Estimated by a model fitted to DFT

We ran surrogate HSE on the Zn-Br pair (Zn_Ti–Br_O) in rutile (TiO₂) and found that its E_bind for Fermi level at the host's own trapped hole's level (positive means attraction) is 0.93 eV.

When Y on Ga's site next to a vacancy of Ga in zinc-blende GaAs (space group F-43m) is calculated with surrogate HSE, the E_bind for (Y_Ga-V_Ga)⁻¹ from Y_Ga⁰ + V_Ga⁻¹ (positive means attraction) is 0.41 eV.

We ran ML-HSE on Lu migration by the vacancy mechanism in GaP (space group F-43m) (zinc-blende, on Ga's site, paired with a vacancy of Ga, charge -3) and found that its migration barrier is 2.33 eV.

We ran ML-estimated HSE on the vacancy-C pair (V_Al–C_O) in α-Al₂O₃ (space group No. 167) (remark: shallow levels aren't counted) and found that its ε(-4/-3) − Ev is 5.44 eV.

When Re on B's site next to Ta on B's site in h-BN (space group P63/mmc) is calculated with ML-HSE, the E_bind for (Re_B-Ta_B)⁻¹ from Re_B⁻¹ + Ta_B⁰ (positive means attraction) is 1.94 eV.

We ran ML-r²SCAN on Mn migration by the vacancy mechanism in SiC (space group P63mc) (4H, on C's site, paired with a vacancy of C, charge -2) and found that its migration barrier is 3.87 eV.

We ran ML-r²SCAN on Pᵢ migration in cuprite Cu₂O (space group No. 224) (+5 charge state) and found that its migration barrier is 1.56 eV.

When Mn on Hf's site next to P on Si's site in HfSiO4 (space group I41/amd) is calculated with ML-HSE (remark: shallow levels aren't counted), the ε(0/+1) − Ev is 2.19 eV.

We ran ML-predicted HSE on In on Zr's site next to Lu on Zr's site in monoclinic ZrO2 (space group P21/c) (remark: shallow levels aren't counted) and found that its Ec − ε(-2/0) is 4.04 eV.

We ran ML-predicted HSE on the F-Li pair (Fᵢ–Li_Si) in alpha-quartz SiO₂ and found that its E_bind for (Li_Si-Fᵢ)⁰ from Li_Si⁰ + Fᵢ⁰ (positive means attraction) is 2.45 eV.

We ran surrogate HSE on the Co-Sn pair (Coᵢ–Sn_Si) in Si₂N₂O (space group No. 36) and found that its E_bind for (Sn_Si-Coᵢ)⁺² from Sn_Si⁰ + Coᵢ⁺² (positive means attraction) is 0.15 eV.

When N migration by the vacancy mechanism in HfO2 (space group Pca21) (polar orthorhombic, on O's site, paired with a vacancy of O, charge +1) is calculated with estimated r²SCAN, the migration barrier is 1.24 eV.

When Zr migration by the interstitial mechanism in BAs (space group F-43m) (zinc-blende, charge +4) is calculated with ML-estimated r²SCAN, the migration barrier is 2.68 eV.

We ran surrogate HSE on the H-Cu pair (Hᵢ–Cuᵢ) in monoclinic Ga₂O₃ and found that its E_bind for (Cuᵢ-Hᵢ)⁺² from Cuᵢ⁺¹ + Hᵢ⁺¹ (positive means attraction) is -0.15 eV.

We ran ML-HSE on the Cu-C pair (Cu_Ga–C_N) in GaN and found that its E_bind for (C_N-Cu_Ga)⁺⁴ from C_N⁺³ + Cu_Ga⁰ + h⁺ (positive means attraction) is 4.31 eV.

When Alᵢ migration in α-quartz GeO₂ (space group No. 152) (-1 charge state) is calculated with ML-r²SCAN, the migration barrier is 1.74 eV.